Estimated by a model fitted to DFT

- wurtzite GaN, one Zr atom in place of a host Ga atom and the Li_Ga substitutional defect on neighbouring sites: ML-predicted HSE06 binding energy (positive if they attract) (Fermi level at the conduction band's bottom) 1.19 eV
- baddeleyite-type HfO2, vacancy of Hf next to interstitial Cu: ML-HSE06 defect-pair binding energy for v_Hf(-3) + Cu_i(+2) → v_Hf–Cu_i(-1) 4.41 eV